Output of a DFT surrogate.

V2Sb (I4/mmm, #139) was studied in ML-DFT-r2SCAN, where its modulus of rigidity equals 57 GPa.
Within ML-DFT-r2SCAN, BaNb3O7N (Cm, #8) is found to have a modulus of rigidity of 48 GPa.